Estimates for ideal, clean interfaces

{"compound": "Na(110)/rhombohedral trifluoride-structured AlF3(10−10)", "method": "estimated r²SCAN+rVV10", "remark": "this method failed a lab check: a work of adhesion's change between two substrates", "work of interfacial separation per unit area [J m⁻²]": 0.8}
{"compound": "Pbam Ru5Si3(110) on Pm-3m PrMg(110)", "method": "estimated r²SCAN+rVV10", "interface separation energy [J m⁻²]": 3.6}
{"compound": "Ir(111)/W5Si3-structured Mo5Si3(101)", "method": "estimated r²SCAN+rVV10", "remark": "this method has passed no lab check, and failed one on pairs that react", "work of interfacial separation per unit area [J m⁻²]": 5}
{"compound": "Fd-3m LaMg2(111) on 4H SiC(0001)B", "method": "estimated r²SCAN+rVV10", "remark": "this method failed a lab check: work of separation", "interface separation energy [J m⁻²]": 3.8}
{"compound": "VIr3(110) grown on Nb3Au(110)", "method": "estimated r²SCAN+rVV10", "interface separation energy [J m⁻²]": 6.4}
{"compound": "Ni2B(101) grown on WS2(0001)", "method": "estimated r²SCAN+rVV10", "remark": "this method failed a lab check: work of separation", "interface separation energy [J m⁻²]": 1}
{"compound": "P6/mmm SrAg5(0001) on Pmc21 AlGaN2(100) [wurtzite (11-20)]", "method": "estimated r²SCAN+rVV10", "remark": "this method failed a lab check: work of separation", "interface separation energy [J m⁻²]": 1.4}
{"compound": "RbLaSe2(0001) grown on BaSi2O5(100)", "method": "estimated r²SCAN+rVV10", "interface separation energy [J m⁻²]": 0.9}
{"compound": "Ag(001)/Mg-terminated cubic perovskite-structured KMgF3(001)", "method": "estimated r²SCAN+rVV10", "remark": "this method failed a lab check: a work of adhesion's change between two substrates", "work of interfacial separation per unit area [J m⁻²]": 0.5}
{"compound": "PdSb2(100) grown on TaNi2(112)", "method": "estimated r²SCAN+rVV10", "interface separation energy [J m⁻²]": 3.3}
{"compound": "fcc Co(110) grown on HfSi(210)", "method": "estimated r²SCAN+rVV10", "interface separation energy [J m⁻²]": 4}
{"compound": "Pm-3m NbIr3(100) on P63/mmc Ta3AlC2(0001)", "method": "estimated r²SCAN+rVV10", "interface separation energy [J m⁻²]": 6.8}
{"compound": "MgPd(100) grown on TaN(10-10) (P-6m2)", "method": "estimated r²SCAN+rVV10", "interface separation energy [J m⁻²]": 2.2}
{"compound": "FeNi(101) grown on GaS(0001)", "method": "estimated r²SCAN+rVV10", "remark": "this method failed a lab check: work of separation", "interface separation energy [J m⁻²]": 0.7}
{"compound": "NbP(001) grown on BaZnF4(010)", "method": "estimated r²SCAN+rVV10", "remark": "this method failed a lab check: work of separation", "interface separation energy [J m⁻²]": 0.9}
{"compound": "P63/mmc WS2(0001) on Pnma SrCaSi(001)", "method": "estimated r²SCAN+rVV10", "interface separation energy [J m⁻²]": 0.7}
{"compound": "C2/c LaNbO4(22-1) on Pmn21 Ag3PSe4(010)", "method": "estimated r²SCAN+rVV10", "interface separation energy [J m⁻²]": 0.7}
{"compound": "W(110)/α-MoB-structured MoB(112)", "method": "estimated r²SCAN+rVV10", "remark": "this method has passed no lab check, and failed one on pairs that react", "work of interfacial separation per unit area [J m⁻²]": 5.2}
{"compound": "AlB2(0001) grown on CoPt(001)", "method": "estimated r²SCAN+rVV10", "interface separation energy [J m⁻²]": 5.2}
{"compound": "ScGe(010) grown on Sr2Nb2O7(010)", "method": "estimated r²SCAN+rVV10", "remark": "this method failed a lab check: work of separation", "interface separation energy [J m⁻²]": 1.7}
{"compound": "ErMg(100) grown on Ca3Ti2O7(100)", "method": "estimated r²SCAN+rVV10", "remark": "this method failed a lab check: work of separation", "interface separation energy [J m⁻²]": 2.1}
{"compound": "Tl(0001)/molybdenum disilicide-structured WSi2(110)", "method": "estimated r²SCAN+rVV10", "remark": "this method has passed no lab check, and failed one on pairs that react", "work of interfacial separation per unit area [J m⁻²]": 1.5}
{"compound": "ZnSe(100) grown on LiOH(001)", "method": "estimated r²SCAN+rVV10", "interface separation energy [J m⁻²]": 0.3}
{"compound": "Ti2N(110) grown on ZrRh3(110)", "method": "estimated r²SCAN+rVV10", "interface separation energy [J m⁻²]": 5.4}
{"compound": "Pm-3m TbZn(100) on Pca21 HfO2(100)", "method": "estimated r²SCAN+rVV10", "remark": "this method failed a lab check: work of separation", "interface separation energy [J m⁻²]": 2.7}